Neural-network predictions for real and hypothetical materials (not calculations):

Al8SiO14 (Pmc21) / ML-HSE06 / estimated band gap Eg 5.36 eV
Sr3WN4 (Pmn21), Cr on W's site / ML-r2SCAN with HSE06 band edges (remark: further charges may be stable) / (0/1−) acceptor level above the valence band 2.40 eV